Machine-learning estimates, not calculations

I4/mcm Hf2Si(101) on Pm-3m HfIr3(110) by surrogate r²SCAN+rVV10 => W_sep 5.62 J/m^2
Co(0001) deposited on ScB2(10−11) by surrogate r²SCAN+rVV10 (remark: this method has passed no lab check, and failed one on pairs that react) => W_sep 3.95 J/m^2
TbZn(110) [Pm-3m] on top of FeCo(110) [Pm-3m] by surrogate r²SCAN+rVV10 => W_sep 3.43 J/m^2
P4/mmm SrNb4O6(001) on Pm-3m CoGa(110) by surrogate r²SCAN+rVV10 => W_sep 1.58 J/m^2
Ta2B(101) [I4/mcm] on top of CsPbF3(110) [Pm-3m] by surrogate r²SCAN+rVV10 (remark: this method failed a lab check: work of separation) => W_sep 2.01 J/m^2
Ag(100) [Fm-3m] on top of TiCoSb(110) [F-43m] by surrogate r²SCAN+rVV10 (remark: this method failed a lab check: work of separation) => W_sep 2.13 J/m^2
Fm-3m VH2(111) on P-421c Pd4S(001) by surrogate r²SCAN+rVV10 => W_sep 2.95 J/m^2
Co2MnAl(111) [Fm-3m] on top of Pd(111) [Fm-3m] by surrogate r²SCAN+rVV10 => W_sep 4.65 J/m^2
Mo(111) [Im-3m] on top of Ag2BaSnS4(010) [I222] by surrogate r²SCAN+rVV10 (remark: this method failed a lab check: work of separation) => W_sep 2.39 J/m^2
P21/c Pd7Se2(001) on P-4m2 AlInP2(100) [zincblende (110)] by surrogate r²SCAN+rVV10 (remark: this method failed a lab check: work of separation) => W_sep 2.11 J/m^2
Pm-3m TmAu(100) on Pm-3m K3AuO(110) by surrogate r²SCAN+rVV10 (remark: this method failed a lab check: work of separation) => W_sep 1.05 J/m^2
V8N(110) [P4_2/mnm] on top of Co(10-11) [P6_3/mmc] by surrogate r²SCAN+rVV10 => W_sep 4.61 J/m^2
Pb(001) deposited on Al-terminated Nb2AlC(0001) by surrogate r²SCAN+rVV10 (remark: this method has passed no lab check, and failed one on pairs that react) => W_sep 1.52 J/m^2
CuPN2(101) [I-42d] on top of NaRhO2(10-14) [R-3m] by surrogate r²SCAN+rVV10 => W_sep 1.39 J/m^2
Rh(111) deposited on Ti-terminated Ti3AlC2(0001) by surrogate r²SCAN+rVV10 (remark: this method has passed no lab check, and failed one on pairs that react) => W_sep 5.96 J/m^2
Pd3Sn(100) [Pm-3m] on top of Ni2In3(01-11) [P-3m1] by surrogate r²SCAN+rVV10 => W_sep 2.93 J/m^2
Pca21 ZrO2(100) on Ibam Ba2ZnSb2(010) by surrogate r²SCAN+rVV10 => W_sep 0.86 J/m^2
TiGa3(112) [I4/mmm] on top of Fe2B(101) [I4/mcm] by surrogate r²SCAN+rVV10 => W_sep 3.34 J/m^2
Pt(111) deposited on B-terminated ScB2(0001) by surrogate r²SCAN+rVV10 (remark: this method has passed no lab check, and failed one on pairs that react) => W_sep 4.76 J/m^2
P-6m2 NbN(10-10) on P4/mmm FeNi(001) by surrogate r²SCAN+rVV10 => W_sep 3.7 J/m^2
Al(111) deposited on CaWO4(112) by surrogate r²SCAN+rVV10 (remark: this method failed a lab check: a work of adhesion's change between two substrates) => W_sep 0.65 J/m^2
P-3m1 Ta2C(0001) on Ibam Ti6Ge5(010) by surrogate r²SCAN+rVV10 => W_sep 4.27 J/m^2
I41/a CaZnF4(001) on R-3m Sr2NBr(0001) by surrogate r²SCAN+rVV10 => W_sep 0.24 J/m^2
K(110) on TiO2(110) (brookite structure) by surrogate r²SCAN+rVV10 (remark: this method failed a lab check: a work of adhesion's change between two substrates) => W_sep 1.26 J/m^2